Read every value below as a machine-learned estimate of what the stated method would give, not as a calculation or measurement. Some random noise has been added.

Next is B on Ti's site next to Nb on Ti's site in tetragonal SrTiO3 (I4/mcm), where ML-HSE06 puts the binding energy E_b (neutral pair from neutral constituents, isolated defects minus complex) at 3.2 eV.
With exchange and correlation described by ML-HSE06, the binding energy (positive if they attract) (between neutral defects) for Be at the Zn position neighboring the C interstitial (Be(Zn)–C(i)) in cubic zinc telluride is 0.8 eV.
The ML-HSE06 number for the Eb (positive if bound) for neutral defects of Ti-site Sn complexed with a vacant Ti site in antiferrodistortive SrTiO₃ is -0.05 eV.
For the interface between Cr(110) and SrF₂(111) containing 1.3e15 fluorine atoms per square centimetre (remark: not checked against measurements), the relaxed separation energy per unit area expected from ML-r2SCAN is 0.2 J m-2.
The neutral-state binding energy for a single silicon atom replacing Mo immediately neighbouring a vacancy on the Te sublattice in single-layer MoTe₂, according to ML-HSE06, is 1.3 eV.
Estimated relaxed film-substrate work of separation for Pd(001)/CdF₂(111) with 3.2 carbon atoms per square nanometre between film and substrate (remark: not checked against measurements) (ML-r2SCAN): about 0.6 J m-2.
The ML-HSE06 data give the binding energy Eb (energy cost of separating the pair) for neutral defects for Sb on Se's site next to Zr on Zn's site in zinc-blende ZnSe (F-43m) as about 2.5 eV.
As for the Co(0001)-on-N-terminated MoN(112̄0) interface carrying 7.2 boron atoms per square nanometre (remark: not checked against measurements), the relaxed separation work with ML-r2SCAN comes out at 2.2 J m-2.
